Neither calculated nor measured, every value below is a machine-learned model's estimate of what the named method would find. Some random noise has been added.

Based on ML-predicted HSE06, the defect-pair binding energy for the 1NN complex of P at a site normally held by Ge with Li occupying one Ge site in SiGe, ordered as zinc blende (the real alloy is random) (remark: all defects neutral) is estimated at 1.39 eV.
For a system consisting of the defect in Ge (Fd-3m) made by adding interstitial Nb to a vacant site bordered by two Mg in substitutional positions (remark: all defects neutral), the ML-predicted HSE06 interstitial-to-cluster binding energy is 2.1 eV.
In ML-predicted HSE06, the pair binding energy (energy of the isolated neutral defects minus that of the neutral pair) associated with the 1NN complex of the Ta_i defect with a single Hf atom replacing Ge in SiGe, ordered as zinc blende (the real alloy is random) is about 1.5 eV.
Note that the ML-predicted HSE06 defect binding energy (pair and separate parts all uncharged, positive means bound) for Zr substituting for Si directly beside Mg at a site normally held by Ge in SiGe, ordered as zinc blende (the real alloy is random) is 2.1 eV.
Modelling Ge (Fd-3m) containing an interstitial Nb atom attached to a monovacancy with one Sb substituted in its first shell (remark: all defects neutral) with ML-predicted HSE06, one finds that the stepwise interstitial binding energy is 2.9 eV.
System: a defect pair in Ge (Fd-3m) with a single Ni interstitial next to substitutional Ta on the Ge site; functional: ML-predicted HSE06; defect-pair binding energy (all species neutral, positive for attraction): about 2.2 eV.
